amorphous La49Al45Zr6 oxide / ML-r2SCAN+rVV10 (remark: a learned potential made the glass) / energy of formation -3.53 eV/atom
amorphous Hf$_{38}$Zr$_{14}$Ge$_7$Se$_{41}$ / ML-r2SCAN+rVV10 (remark: a learned potential made the glass) / energy of formation -1.10 eV/atom